Estimates, from a fitted model

Moreover, KLaZn13 intermetallic has an ML-estimated C11 of 118 GPa.

At ambient conditions the ML-estimated elastic stiffness c_11 of Fe0.36Ni0.64 intermetallic is 279 GPa.

The ML-estimated stiffness coefficient C11 of AlPd3 intermetallic at room temperature is 212 GPa.